Estimates, from a fitted model

# ML-estimated bandgap [electron volts]; ML-estimated relative permittivity
Si0.1Ge0.9O2: 5.14, 7.3
BO2: 6.29, 2.86
CuCS0.75Se0.25NO0.04: 3.59, 5.4
Sr(BH4)2: 6.78, 5.5
Cu0.095Ag0.405GePb1.75S4: 1.68, 36.4
RbDy2AsS7: 2.44, 11.3
Fe6Se10Sn: 0.43, 19.2
Tl1.8Ag0.2Te: 0.45, 42.9
AgCdAsO3: 2.66, 11.5
Tl2SeS3: 1.69, 23.6
LiNiCl3: 3.51, 6.1
Ca2PbSe4: 1.33, 19.4
Bi2Te0.32Se2.68: 0.32, 100
Er0.6Lu0.4VO4: 3.65, 11.0
Cu1.85Li0.1ZnGe0.37As0.64Se4: 1.26, 12.4
Cs2AgBiBr1.7I4.3 (#225): 1.97, 12.8
SiSb0.97Sn0.03: 1.14, 16.5
Rb2CoS2: 2.30, 7.5
Rb2Hg6Se7: 1.09, 17.0
Hf0.9Zr0.1SiO4: 7.40, 10.8
Na5SbAs2S8: 2.26, 11.6
Zr0.98Hf0.02S2 (#137): 1.85, 30.9
Mn0.8Zn0.2Cl2: 5.19, 6.3
Cs0.99Rb0.01Tl0.84Cl3: 2.54, 10.2
CdRb2GeO4: 3.73, 8.4
CsPbCl0.8Br2.2: 2.45, 25.1
CuIn0.8Ga0.2S2: 1.60, 10.4
CuBi2Sb2O9 (#36): 2.38, 20.8
SrLi2GeSe4: 2.54, 11.2
In0.6Sb1.4S0.15: 0.50, 35.5
Ba2Co0.99Zn0.01WO6 (#225): 2.48, 20.3
K2MgSiO4: 6.09, 7.4